Surrogate-model predictions

* Si3N4 (space group P63/m), Ti migration by the interstitial mechanism, β-phase, charge +1: surrogate HSE06 migration barrier 0.91 eV